At the ML-r2SCANh level, ScSb₃O₆ (Cc) shows an optical permittivity ε_opt of 4.53.
At the ML-r2SCAN and r2SCAN+rVV10 level, Mn₁₀Na₆Cs₄S₁₅ (P1̄) shows an optical permittivity ε_opt of 4.50.
At the ML-r²SCAN level, YNdI₃ (C2/m) shows an optical dielectric constant calculated with r2SCAN of 8.3.
At the ML-r2SCAN and HSE06 level, Bi₂Ag₈C₃O₁₆ (C2/m) shows an optical permittivity ε_opt of 4.63.
At the ML-HSE level, Pb₂Zn₂S₅ (Pmmn) shows an optical permittivity ε_opt of 7.65.
According to ML-r2SCAN and r2SCAN+rVV10, Zr₃Er₄Ba₄S₈O₈ (C2/m) has an optical permittivity ε_opt of 5.14.
According to ML-r²SCAN, W₃NpCs₂O₁₂ (R3̄m) has an optical dielectric constant calculated with r2SCAN of 5.30.
At the ML-r2SCAN and r2SCAN+rVV10 level, MgTbKTe₃ (Cmcm) shows an optical permittivity ε_opt of 5.79.